Rough figures, taken from calculations and perturbed at random

| Compound | System | Functional | Remark | Result |
|---|---|---|---|---|
| orthorhombic Si2N2O | complex of oxygen replacing a nitrogen atom and a V_Si vacancy | approximate HSE06 | O_N–v_Si can rearrange into a lower defect; v_Si(-3) may not be converged; v_Si can rearrange into a lower defect | binding energy (positive if they attract) (O_N(+1) + v_Si(-3) → O_N–v_Si(-2)) 4.09 eV |
| rhombohedral LaAlO3 | F substituting for O paired with a H interstitial | approximate HSE06 | - | neutral-state association energy 3.27 eV |